Surrogate-model predictions

With ML-predicted HSE06, we obtain for the complex formed by interstitial C and a S atom occupying an O lattice site in baddeleyite-type hafnium(IV) oxide an Eb for neutral defects (energy released on pairing) of 0.96 eV.